Approximate values: calculated results with some random noise added.

For PbO on Sb2Te2Se (remark: this method failed a lab check: barrier for holes), the approximate r²SCAN+rVV10 with HSE06 band edges band offset VBM(Sb$_{2}$Te$_{2}$Se) − VBM(PbO) is 1.11 eV.
The highest saddle-point energy for solute jumps for the Se–vacancy pair moving on the P sublattice in InP (No. 216, zinc-blende, doubly positive) (remark: The guest and the vacancy have formal charges of one sign, so they may repel, and be kept together only by the definition), according to approximate r²SCAN, is 2.5 eV.
Estimated band offset CBM(InAs$_{0.1875}$P$_{0.8125}$) − CBM(GaP$_{0.5}$Sb$_{0.5}$) for the GaP$_{0.5}$Sb$_{0.5}$/InAs$_{0.1875}$P$_{0.8125}$ heterojunction (substrate: InP(110)) (approximate HSE06 with spin–orbit coupling): about -0.18 eV.
Estimated substitutional impurity energy in the first atomic plane of silicon, referenced to the principal interfacial site for substitutional As on the Si site at the GaP/Si(001) interface (1.69×10¹⁴ per cm²) (approximate r²SCAN): 0.84 eV.
Approximate HSE puts the metastable (-/2-) double acceptor level above the valence band for Al replacing Mg next to B replacing Mg ($\mathrm{Al_{Mg}}$–$\mathrm{B_{Mg}}$) in periclase (MgO) (remark: Al_Mg–B_Mg(-1) has rearranged away from the named sites; Al_Mg–B_Mg can rearrange into a lower defect) at 6.28 eV.
If approximate HSE is used for S incorporated on Ge or Si sites at the boundary between the Si$_{0.5}$Ge$_{0.5}$ layer and the underlying Si(111) (1.95×10¹⁴ per cm²) (remark: the alloy is an ordered stand-in), the resulting segregation energy from bulk Si$_{0.5}$Ge$_{0.5}$ is about -0.13 eV.
